Machine-learning estimates, not calculations

* cubic SmRh (111) on top of cubic Fe (110): estimated r²SCAN+rVV10 work of separation W_sep 3.4 J/m²
* orthorhombic TiB (001) on top of cubic KF (100): estimated r²SCAN+rVV10 (remark: this method failed a lab check: work of separation) work of separation W_sep 0.8 J/m²
* cubic Pd3Sn (100) on top of cubic LaPt2 (110): estimated r²SCAN+rVV10 work of separation W_sep 3.1 J/m²
* cubic ScPt3 (110) on top of orthorhombic Pt2Ge3 (001): estimated r²SCAN+rVV10 work of separation W_sep 3.4 J/m²
* Ru (0001) coating on Si2N2O (110): estimated r²SCAN+rVV10 (remark: this method failed its lab check) work of separation W_sep 2.1 J/m²
* W (110) [Pm-3n] on top of cubic Rb2Te (110): estimated r²SCAN+rVV10 (remark: this method failed a lab check: work of separation) work of separation W_sep 1.1 J/m²
* monoclinic Ca3WO6 (010) on top of cubic CsCl (110): estimated r²SCAN+rVV10 work of separation W_sep 0.8 J/m²
* Im-3m Nb(110) on P-421m AgYTe2(001): estimated r²SCAN+rVV10 (remark: this method failed a lab check: work of separation) work of separation W_sep 1.8 J/m²
* hexagonal MnSb (10-10) on top of orthorhombic SrRuO3 (010): estimated r²SCAN+rVV10 work of separation W_sep 2.2 J/m²
* SiO2 (101) [P41212] on top of rhombohedral Ba3As2O8 (0001): estimated r²SCAN+rVV10 work of separation W_sep 0.9 J/m²
* monoclinic GdNbO4 (110) on top of cubic TiPtGe (110): estimated r²SCAN+rVV10 work of separation W_sep 1.9 J/m²
* P63/mmc Ti3SiC2(0001) on Pnma Bi2S3(100): estimated r²SCAN+rVV10 (remark: this method failed a lab check: work of separation) work of separation W_sep 3.1 J/m²